Neural-network predictions (not simulated directly).

We ran ML-DFT-r2SCAN on YRh2 on ZnTe(110) and found that its interfacial energy σ is 0.1 J/m2.
When the RuAl/AlN(000-1) contact is calculated with ML-DFT-r2SCAN, the interfacial energy σ is 2.6 J/m2.
We ran ML-DFT-r2SCAN on the ScH2/CdTe(110) contact and found that its interfacial energy σ is 0.3 J/m2.
When the Sc5Pb3/GaSb(100) contact is calculated with ML-DFT-r2SCAN, the interfacial energy σ is -0.5 J/m2.
We ran ML-DFT-r2SCAN on TiN on ZnS(110) and found that its interfacial energy σ is 1.5 J/m2.
When ScGa on Ge(110) is calculated with ML-DFT-r2SCAN, the interfacial energy σ is -0.4 J/m2.
We ran ML-DFT-r2SCAN on the Au2Pb/ZnO(0001) contact and found that its interfacial energy σ is 0.7 J/m2.
When Sc3RuC4 on CdZnTe2(001) is calculated with ML-DFT-r2SCAN, the interfacial energy σ is -0.3 J/m2.
We ran ML-DFT-r2SCAN on the VNi3/ZnTe(001) contact and found that its interfacial energy σ is 1.3 J/m2.
When the Pd3B/GaSb(110) contact is calculated with ML-DFT-r2SCAN, the interfacial energy σ is -0.1 J/m2.
We ran ML-DFT-r2SCAN on the Ti5Ge3/β-Ga2O3(100) contact and found that its interfacial energy σ is -1.8 J/m2.
When the Mg2Er/Ga2AsSb(001) contact is calculated with ML-DFT-r2SCAN, the interfacial energy σ is -1.1 J/m2.
When the Ru2Si/3C-SiC(100) contact is calculated with ML-DFT-r2SCAN, the interfacial energy σ is 1.6 J/m2.
We ran ML-DFT-r2SCAN on the V3Ge/InAs(110) contact and found that its interfacial energy σ is 0.9 J/m2.
When HfB2 on diamond(001) is calculated with ML-DFT-r2SCAN, the interfacial energy σ is 4.6 J/m2.
We ran ML-DFT-r2SCAN on Rh2Sn on CdS(0001) and found that its interfacial energy σ is 0.8 J/m2.
We ran ML-DFT-r2SCAN on the RhPb2/CdS(0001) contact and found that its interfacial energy σ is 0.3 J/m2.
We ran ML-DFT-r2SCAN on Sc2Sb on 4H-SiC(000-1) and found that its interfacial energy σ is 1.2 J/m2.
When the CoSi/InP(100) contact is calculated with ML-DFT-r2SCAN, the interfacial energy σ is 1.6 J/m2.
When the FeB4/c-BN(110) contact is calculated with ML-DFT-r2SCAN, the interfacial energy σ is 4.2 J/m2.
We ran ML-DFT-r2SCAN on HfN on Ga2AsSb(110) and found that its interfacial energy σ is 1.2 J/m2.
When the ScAl3/SiGe(100) contact is calculated with ML-DFT-r2SCAN, the interfacial energy σ is 0.8 J/m2.
When Ta2Si on BeTe(001) is calculated with ML-DFT-r2SCAN, the interfacial energy σ is 1.6 J/m2.
When the Ni3Si/AlAs(001) contact is calculated with ML-DFT-r2SCAN, the interfacial energy σ is 1.3 J/m2.